# Output of a DFT surrogate for materials that may not exist (not simulated directly)

When triclinic CoIn$_{2}$ZnO$_{6}$ (P1, No. 1) is calculated with ML-r2SCAN+U, the effective mass of electrons is 8.4 m_e.
When orthorhombic In$_{2}$CsBr$_{3}$ (Pmc2$_{1}$, No. 26) is calculated with ML-r2SCAN+rVV10, the effective mass of electrons is 0.51 m_e.
When trigonal GaLa$_{3}$As$_{4}$O$_{16}$ (P$\bar{3}$1m, No. 162) is calculated with ML-r²SCAN, the effective mass of electrons is 0.58 m_e.
When tetragonal C$_{12}$H$_{9}$CdN$_{3}$O$_{4}$ (P$\bar{4}$2m, No. 111) is calculated with ML-r2SCAN+rVV10, the effective mass of electrons is 6.6 m_e.
When trigonal CrLiCs$_{2}$I$_{6}$ (P$\bar{3}$m1, No. 164) is calculated with ML-r2SCAN+U+rVV10, the effective mass of electrons is 2.76 m_e.
When orthorhombic BePr$_{2}$O$_{4}$ (Cmce, No. 64) is calculated with ML-r²SCAN, the effective mass of electrons is 0.71 m_e.
When AlCrSe3 (Cmc21) is calculated with ML-r2SCAN+rVV10, the effective mass of electrons is 1.77 m_e.
We ran ML-r2SCAN+rVV10 on orthorhombic SnZnBaS$_{4}$ (Ama2, No. 40) and found that its effective mass of electrons is 0.56 m_e.